Machine-learning estimates, not calculations

Task: estimate the ML-predicted r²SCAN+rVV10 result for Cmcm NiB(110) on Imma BaAg2(112).
Answer: work of separation 2.21 J m-2

Task: estimate the ML-predicted r²SCAN+rVV10 result for SnF<sub>3</sub>(110) (Fm-3m)/InP(110) (F-43m).
Answer: work of separation 0.42 J m-2

Q: What does ML-predicted r²SCAN+rVV10 give for Nb-terminated 211 MAX-type Nb<sub>2</sub>AlC(0001) covered by Na(110) (remark: this method has passed no lab check, and failed one on pairs that react)?
A: The work of separation is 1.46 J m-2.

Task: estimate the ML-predicted r²SCAN+rVV10 result for VTc(110) (Pm-3m)/CrB<sub>4</sub>(101) (Pnnm).
Answer: work of separation 4.57 J m-2

Task: estimate the ML-predicted r²SCAN+rVV10 result for IrGe(001) (Pnma)/YbSi<sub>2</sub>(11-20) (P6/mmm).
Answer: work of separation 2.31 J m-2

Task: estimate the ML-predicted r²SCAN+rVV10 result for ZrTe(10-10) (P-6m2)/La<sub>2</sub>TiO<sub>5</sub>(001) (Pnma) (remark: this method failed a lab check: work of separation).
Answer: work of separation 0.49 J m-2

Task: estimate the ML-predicted r²SCAN+rVV10 result for LaSF(101) (P4/nmm)/GaP(110) (F-43m).
Answer: work of separation 0.83 J m-2

Q: What does ML-predicted r²SCAN+rVV10 give for Sc<sub>2</sub>C(0001) (P-3m1)/Ca<sub>2</sub>V<sub>2</sub>O<sub>7</sub>(001) (P-1) (remark: this method failed a lab check: work of separation)?
A: The work of separation is 2.73 J m-2.

Q: What does ML-predicted r²SCAN+rVV10 give for TiTc(111) (Pm-3m)/WSi<sub>2</sub>(110) (I4/mmm)?
A: The work of separation is 5.08 J m-2.

Task: estimate the ML-predicted r²SCAN+rVV10 result for Mo<sub>2</sub>N(001) (I4<sub>1</sub>/amd)/ThRh<sub>3</sub>(100) (Pm-3m).
Answer: work of separation 4.67 J m-2

Q: What does ML-predicted r²SCAN+rVV10 give for CrB(010) (Cmcm)/InSe(0001) (R3m) (remark: this method failed a lab check: work of separation)?
A: The work of separation is 1.47 J m-2.

Q: What does ML-predicted r²SCAN+rVV10 give for Fm-3m SrO(100) on P21/c Ca3WO6(001)?
A: The work of separation is 0.89 J m-2.

Q: What does ML-predicted r²SCAN+rVV10 give for niobium monoxide-type NbO(110) covered by Ag(001) (remark: this method has passed no lab check, and failed one on pairs that react)?
A: The work of separation is 2.04 J m-2.

Task: estimate the ML-predicted r²SCAN+rVV10 result for P4/mmm CuAu(001) on Pmmn Cu3Al(021).
Answer: work of separation 3.1 J m-2

Q: What does ML-predicted r²SCAN+rVV10 give for Hf<sub>3</sub>Ge(100) (P4<sub>2</sub>/n)/Tb(10-10) (P6<sub>3</sub>/mmc)?
A: The work of separation is 3.06 J m-2.

Q: What does ML-predicted r²SCAN+rVV10 give for MnGa(001) (P4/mmm)/LaAsTe(001) (Pnma) (remark: this method failed a lab check: work of separation)?
A: The work of separation is 1.79 J m-2.